A fitted model's guesses for possibly hypothetical materials.

[ML-DFT (r2SCAN)] GdTi2TaO8 in C2/m: hole mass = 2.12 m_e
[ML-r2SCAN+rVV10] C16H10N4O2 in P-1: hole mass = 5.6 m_e
[ML-DFT (r2SCAN)] monoclinic RbPO2F2 in C2/m: hole mass = 13.8 m_e
[ML-DFT (r2SCAN)] monoclinic Cs3TaF7 in Cm: hole mass = 24.4 m_e